Estimates, from a fitted model

# ML-estimated fusion temperature [K]; ML-estimated volume per atom [Å^3]
Zn$_{0.01}$Ga$_{0.99}$P$_{0.98}$S$_{0.02}$ is 1609 20.3
Cd3TeO6 (Fm-3m) is 1639 12.87
Rb3PrBr6 is 975 40.1
Ga2AuISe3 is 1038 26.8
CoW$_{3}$ (Pm$\bar{3}$n, no. 223) is 2417 14.53
InO is 1596 17.51
KSe is 876 35.3
SnCl$_{4}$ is 290 31.7